Estimated by a model fitted to DFT

At the estimated r²SCAN+rVV10 level, the C15 ScNi2(100)/fcc Pd(100) interface shows a work of separation of 4.74 J/m².
According to estimated r²SCAN+rVV10, the bcc Na(111)/orthorhombic Ru5Si3(100) interface has a work of separation of 1.68 J/m².
According to estimated r²SCAN+rVV10, the cubic HfW2(111)/hexagonal AlN(0001)B interface (remark: this method failed a lab check: work of separation) has a work of separation of 3.86 J/m².
At the estimated r²SCAN+rVV10 level, Pnma PdSi(101) on P42/mnm RuO2(100) shows a work of separation of 2.37 J/m².
According to estimated r²SCAN+rVV10, the tetragonal W2B(211)/rhombohedral NaYS2(10-14) interface (remark: this method failed a lab check: work of separation) has a work of separation of 1.62 J/m².
According to estimated r²SCAN+rVV10, CoAl(110) on Ta-ended Ta2N(0001) (ε-Fe2N structure) (remark: this method has passed no lab check, and failed one on pairs that react) has a work of separation of 5.04 J/m².
At the estimated r²SCAN+rVV10 level, the bcc V(111)/cubic Mo3Ga(100) interface shows a work of separation of 5.55 J/m².
At the estimated r²SCAN+rVV10 level, the orthorhombic CuSbS2(001)/hexagonal ZnS(10-10) interface shows a work of separation of 0.6 J/m².
At the estimated r²SCAN+rVV10 level, the trigonal TiS2(0001)/trigonal ThCu2P2(0001) interface shows a work of separation of 0.77 J/m².
At the estimated r²SCAN+rVV10 level, the fcc Au(100)/rhombohedral Bi2Se3(0001) interface (remark: this method failed a lab check: work of separation) shows a work of separation of 0.81 J/m².
According to estimated r²SCAN+rVV10, the tetragonal HfH2(112)/hexagonal Re(0001) interface has a work of separation of 3.5 J/m².
According to estimated r²SCAN+rVV10, the hexagonal Ta2GaC(0001)/orthorhombic Pd7Se4(110) interface has a work of separation of 4.17 J/m².
According to estimated r²SCAN+rVV10, the tetragonal Cs2HgO2(001)/cubic CuI(110) interface has a work of separation of 0.22 J/m².
At the estimated r²SCAN+rVV10 level, the tetragonal TiAl3(001)/orthorhombic V3B4(001) interface shows a work of separation of 4.13 J/m².
At the estimated r²SCAN+rVV10 level, the tetragonal RbAlF4(001)/rhombohedral BaTiF6(10-10) interface shows a work of separation of 0.11 J/m².
At the estimated r²SCAN+rVV10 level, Ag(001) on top of PbO(001) (remark: this method failed a lab check: a work of adhesion's change between two substrates) shows a work of separation of 0.7 J/m².